Estimated by a model fitted to DFT

Formula & Space group & System & Theory & Remark & Result \\
\hline
4H-SiC & - & In_Si substitutional defect next to the B_C substitutional defect & ML-predicted HSE06 & shallow levels aren't counted & transition level above valence band (+1/0) 0.06 eV \\
zinc-blende ZnSe & F-43m & Na_Zn-Sn_Zn pair & estimated HSE06 & shallow levels aren't counted & transition level above valence band (+1/-1) 1.95 eV \\